crystal; symmetry; method; static permittivity
Sr2MgCl6; Imm2, #44; ML-r2SCAN0; 8.9
Ba2V8BiSe4O9; Cm, #8; ML-r2SCAN+U and HSE06; 19.2
TlNb3O8; Immm, #71; ML-r2SCAN; 37.9
In2SiO5; I4_1/amd, #141; ML-r2SCAN; 9.9
Te3SeO8; Pbca; ML-r2SCAN and r2SCAN+rVV10; 17.2
Dy(OH)2Cl; Cc, #9; ML-r2SCAN and r2SCAN+rVV10; 9.7
SrCaGa4O8; C2; ML-r2SCAN; 11.9
SrSnGe3O9; P-6c2; ML-r2SCAN; 8.3
BaCa3O4; Fmmm, #69; ML-r2SCAN; 22.8
LiNiF4·H2O; Pnma, #62; ML-r2SCAN+U and HSE06; 6.06
CsSbF6; R-3, #148; ML-r2SCAN; 4.80
Rb6TeO6; P-1, #2; ML-r2SCAN; 9.2
BiCo3S6; P2_1/m, #11; ML-r2SCAN and r2SCAN+rVV10; 31.3
BaSr7Sb2S2N2; P-1, #2; ML-r2SCAN and r2SCAN+rVV10; 19.3
MgNiInTaO6; R3; ML-r2SCAN; 15.2
Ba3Mg8Ni4O24; R-3m; ML-r2SCAN+U, with HSE06's ε∞; 11.7
SrLaYHfO6; P2_1, #4; ML-r2SCAN and r2SCAN+rVV10; 26.0
Li2Hf(CN2)3; R-3c, #167; ML-r2SCANh; 16.5
AgGaSeS; I2_12_12_1, #24; ML-r2SCAN; 9.9
SrCa3La4N4O4; Pca2_1, #29; ML-r2SCAN; 42.8
TlCeAgS3; Cmcm, #63; ML-r2SCAN and r2SCAN+rVV10; 24.4
Li3HfZrIn3O10; P1, #1; ML-r2SCAN; 17.7
CaLa2BaSe6; P2_1/c, #14; ML-r2SCAN+U and HSE06; 17.8
Cd4Se3S; R3m; ML-r2SCAN and r2SCAN+rVV10; 9.6